Estimates, from a fitted model

# ML-estimated Debye temperature θ_D [kelvin]; ML-estimated tensile modulus [gigapascals]; ML-estimated enthalpy of formation [eV/atom]; ML-estimated highest zone-center phonon frequency [meV]
BO2As (I-42d) | 325, 53, -1.77, 157
As3BiNa4Se7 | 192, 34.1, -0.62, 32.5
BN2Ni3 | 472, 214, -0.21, 130
NbSi66 | 594, 144, -0.03, 63.5
Ga2Be3O18Si6 | 732, 197, -2.98, 147
CoPd2Sc | 323, 156, -0.59, 29.4
NdPdC2 | 375, 159, -0.40, 159
Mo4ReSb3 (I4/mcm) | 289, 183, -0.08, 35.8
AlBa3Sb3 | 182, 44.5, -1.05, 32.3
B2GeW5 | 404, 394, -0.20, 69.0
Zr4V2O | 293, 139, -0.88, 58.4
Rb0.9Cs0.1I | 109, 13.0, -1.71, 10.3
Er0.96RhMg4.04 | 305, 81, -0.34, 36.9
Li0.88Nb3O0.2N3.8 | 545, 363, -1.29, 85.1
MnPt2Mo2C | 319, 267, -0.27, 67.0
SrGa2Pd2 (Cmme) | 222, 74, -0.73, 25.3
Fe2Sb (P-62m) | 256, 87, 0.01, 31.4
Pt2Hf4O | 205, 173, -1.53, 47.0
CaAs2Rh2 | 290, 126, -0.82, 33.2
FeTe0.7222Se0.2408 | 194, 52, -0.19, 32.0
Pt4DyAu | 250, 207, -0.63, 29.2
La2Co15.56Ti1.44 | 332, 135, -0.11, 38.3
BiVSr (Pnma) | 189, 60, -0.52, 28.6
Cs4SO5 | 163, 25.0, -1.97, 129
Fe5Yb3O12 | 477, 178, -2.49, 87.4
Ba6Pd25Se27 | 211, 65, -0.73, 28.6
Ag2HfDy2Ge3 | 289, 135, -0.69, 29.1
Pd2Ti4O | 312, 169, -1.19, 57.3
AgCu4Ca | 300, 98, -0.14, 32.6
Nb7.47Ni5.53 | 384, 232, -0.20, 41.0
TaTi2.97Nb0.03C4 | 777, 498, -0.96, 87.7
ReSc3K3Te6O26 | 355, 96, -1.91, 111